Estimated by a model fitted to DFT

Compound, Method, Remark, Result
film of SnO2(100) on As2Te3(201), ML-predicted r2SCAN+rVV10, -, separation work 0.31 J/m²
film of Co2MnGa(110) on ZnF2(100), ML-predicted r2SCAN+rVV10, this method failed a lab check: work of separation, separation work 0.86 J/m²
film of Mo2B(001) on CuAu3(100), ML-predicted r2SCAN+rVV10, -, separation work 4.42 J/m²
Cmcm TaB(010) on Im-3m W(110), ML-predicted r2SCAN+rVV10, -, separation work 6.38 J/m²
film of rhombohedral MoS2(0001) on rhombohedral LaAlO3(01-12), ML-predicted r2SCAN+rVV10, -, separation work 0.45 J/m²
P213 RuSi(100) on P4/nmm LaOF(001), ML-predicted r2SCAN+rVV10, -, separation work 0.97 J/m²
film of monoclinic HfZrO4(102) [ferroelectric hafnia (210)] on MgMoN2(0001), ML-predicted r2SCAN+rVV10, -, separation work 2 J/m²
I4/mmm ZrAl3(101) on P4/mmm CoPt(101), ML-predicted r2SCAN+rVV10, -, separation work 3.65 J/m²
film of Ca2SiO4(010) on BiNbO4(010), ML-predicted r2SCAN+rVV10, -, separation work 1.39 J/m²
film of TaC(100) on InP(110), ML-predicted r2SCAN+rVV10, this method failed a lab check: work of separation, separation work 0.87 J/m²
film of IrO2(100) on Fe3Si(110), ML-predicted r2SCAN+rVV10, -, separation work 3.85 J/m²
Li(110) deposited on CoO-terminated PtCoO2(01−11), ML-predicted r2SCAN+rVV10, "this method has passed no lab check, and failed one on pairs that react", ideal work of separation (W_sep) 2.66 J/m²